Machine-learning estimates, not calculations

Task: estimate the ML-predicted r²SCAN+rVV10 result for Pd (001) in contact with LaGaO3 (010) (remark: this method failed a lab check: a work of adhesion's change between two substrates).
Answer: work of separation W_sep 2 J m-2

Q: What does ML-predicted r²SCAN+rVV10 give for tetragonal AlInP2 (001) [zincblende (100)] covered by orthorhombic BaSiO3 (001)?
A: The work of separation W_sep is 0.9 J m-2.

Q: What does ML-predicted r²SCAN+rVV10 give for TaN (10-11) (P-62m) covered by cubic ZrRh3 (110)?
A: The work of separation W_sep is 3.8 J m-2.

Q: What does ML-predicted r²SCAN+rVV10 give for cubic Rb2PtCl6 (110) covered by cubic FeNi3 (110) (remark: this method failed a lab check: work of separation)?
A: The work of separation W_sep is 0.9 J m-2.

Task: estimate the ML-predicted r²SCAN+rVV10 result for Y(0001) on NiGe(210) (MnP structure) (remark: this method has passed no lab check, and failed one on pairs that react).
Answer: work of separation W_sep 3.1 J m-2

Q: What does ML-predicted r²SCAN+rVV10 give for P63/mmc MnTe(10-10) on P42/mnm TiO2(110)?
A: The work of separation W_sep is 0.7 J m-2.

Q: What does ML-predicted r²SCAN+rVV10 give for cubic ScAl3 (111) covered by orthorhombic CaAg (001)?
A: The work of separation W_sep is 1.7 J m-2.

Task: estimate the ML-predicted r²SCAN+rVV10 result for cementite-type Cr3C (011) covered by tetragonal FePt (001).
Answer: work of separation W_sep 5.2 J m-2

Q: What does ML-predicted r²SCAN+rVV10 give for hexagonal TiB2 (0001) covered by fcc Au (100)?
A: The work of separation W_sep is 4.6 J m-2.

Q: What does ML-predicted r²SCAN+rVV10 give for rock-salt MgO (100) covered by rock-salt InTe (100) (remark: this method failed a lab check: work of separation)?
A: The work of separation W_sep is 0.4 J m-2.

Q: What does ML-predicted r²SCAN+rVV10 give for orthorhombic YF3 (010) covered by cubic CrN (100)?
A: The work of separation W_sep is 0.6 J m-2.

Q: What does ML-predicted r²SCAN+rVV10 give for fluorite CaF2 (111) covered by hexagonal Zr (0001) (remark: this method failed a lab check: work of separation)?
A: The work of separation W_sep is 0.7 J m-2.

Task: estimate the ML-predicted r²SCAN+rVV10 result for hexagonal Ru (0001) covered by cubic Nb3Ge (111).
Answer: work of separation W_sep 4.5 J m-2

Q: What does ML-predicted r²SCAN+rVV10 give for trigonal MgI2 (0001) covered by tetragonal TiAl (001) (remark: this method failed a lab check: work of separation)?
A: The work of separation W_sep is 0.4 J m-2.

Q: What does ML-predicted r²SCAN+rVV10 give for rock-salt HoN (100) covered by orthorhombic Na2S5 (011)?
A: The work of separation W_sep is 0.5 J m-2.

Q: What does ML-predicted r²SCAN+rVV10 give for trigonal CaMg2Sb2 (0001) covered by cubic Li2S (111)?
A: The work of separation W_sep is 0.5 J m-2.